Estimates for ideal, clean interfaces

When Sr (111) on a baddeleyite-structured ZrO<sub>2</sub> (111) substrate is calculated with ML-r²SCAN+rVV10 (remark: this method failed a lab check: a work of adhesion's change between two substrates), the separation work is 1 J m-2.
When Al(001) on LaAlO3(10−14) (rhombohedral perovskite structure) is calculated with ML-r²SCAN+rVV10 (remark: this method failed a lab check: a work of adhesion's change between two substrates), the separation work is 1.3 J m-2.
When La(111) on Y-ended YB2(11−21) (aluminium diboride structure) is calculated with ML-r²SCAN+rVV10 (remark: this method has passed no lab check, and failed one on pairs that react), the separation work is 1.8 J m-2.
When R-3m AgScO2(01-12) on Pbam Ca2SnO4(101) is calculated with ML-r²SCAN+rVV10, the ideal work of separation (W<sub>sep</sub>) is 1.1 J m-2.
When CoAl (110) on a SrVO<sub>3</sub> (110) substrate is calculated with ML-r²SCAN+rVV10 (remark: this method has passed no lab check, and failed one on pairs that react), the separation work is 1.4 J m-2.
We ran ML-r²SCAN+rVV10 on R-3m PdCoO2(0001) on Pm-3m Ca3PN(110) (remark: this method failed a lab check: work of separation) and found that its ideal work of separation (W<sub>sep</sub>) is 3 J m-2.
We ran ML-r²SCAN+rVV10 on In (101) on a GaN (10−10) substrate (remark: this method failed its lab check) and found that its separation work is 1.3 J m-2.
When β′-NbRu (111) deposited on bcc Mo (111) is calculated with ML-r²SCAN+rVV10, the ideal work of separation (W<sub>sep</sub>) is 6.5 J m-2.